These calculated values have been blurred a little, so none is exact.

We consider a H interstitial defect in h-BN (P6_3/mmc), for which the approximate r2SCAN metastable (+1/0) CTL above the VBM is about 3.33 eV.
Approximate HSE06 predicts the metastable (+1/0) CTL above the VBM for F on O's site next to a vacancy of O in hexagonal La2O3 (P-3m1) to be 4.61 eV.
We consider a pair made of a vacancy on the Te sublattice and a vacancy on the Cd sublattice in zinc-blende CdTe (F-43m), for which the approximate HSE06 metastable (+2/+1) CTL above the VBM is -0.08 eV.
If approximate PBE0 is used for a pair made of a vacancy on the Hf sublattice and Si replacing Hf in ferroelectric orthorhombic HfO2 (remark: the host may rearrange around Si_Hf–v_Hf(0)), the resulting metastable (0/-1) CTL above the VBM is 2.46 eV.
According to approximate r2SCAN, the metastable (+7/+6) CTL above the VBM for a pair made of N replacing O and Mo replacing In in bixbyite In2O3 (Ia-3) (remark: the host may rearrange around Mo_In–N_O(+7); Mo_In–N_O(+7) may not be converged) equals about -0.77 eV.
According to approximate r2SCAN, the metastable (+7/+6) CTL above the VBM for N replacing O in ordered Hf0.5Zr0.5O2 (Pc, ordered alloy phase) (remark: the host may rearrange around N_O(+7); N_O(+7) may not be converged) equals 0.08 eV.
